Estimates for ideal, clean interfaces

Fe(110) on N-ended Ti3AlN(111) (antiperovskite structure) was studied in ML-r2SCAN+rVV10 (remark: this method has passed no lab check, and failed one on pairs that react), where its work of separation W_sep equals 4.01 J m-2.